Sc7As3S6 (P-31m) / ML-HSE06 / estimated bandgap energy 0.4 eV